Predictions of a model fitted to DFT for possibly hypothetical materials (not calculations)

Bi$_{12}$CoO$_{20}$ in No. 197 by ML-r²SCAN+U -> μ$_{0M}$ 0.086 T
AgCu$_{24}$Dy$_4$Na$_3$O$_{32}$ in No. 204 by ML-r²SCAN+U (remark: 4f moments left out) -> μ$_{0M}$ 0.002 T
AuCrCuO$_5$ in No. 139 by ML-r²SCAN+U -> μ$_{0M}$ 0.004 T
Ti2Fe2Ag2Sb5P5Au2 in P21/m by ML-r²SCAN+rVV10 -> μ$_{0M}$ 0.004 T